Estimated by a model fitted to DFT

At the ML-estimated r2SCAN+rVV10 level, W (110) (Im$\bar{3}$m) with a Hf$_3$AlN (010) (Cmcm) overlayer shows a work of separation per unit area of 5.19 J/m². According to ML-estimated r2SCAN+rVV10, TaN (10$\bar{1}$0) (P$\bar{6}$m2) with a HoTe (100) (Fm$\bar{3}$m) overlayer has a work of separation per unit area of 1.54 J/m². According to ML-estimated r2SCAN+rVV10, SrZrO$_3$ (010) (Pnma) with a BaZnO$_2$ (01$\bar{1}$2) (P3$_1$21) overlayer has a work of separation per unit area of 1.85 J/m². At the ML-estimated r2SCAN+rVV10 level, BeTe (110) (F$\bar{4}$3m) with a HgF$_2$ (110) (Fm$\bar{3}$m) overlayer shows a work of separation per unit area of 2.91 J/m².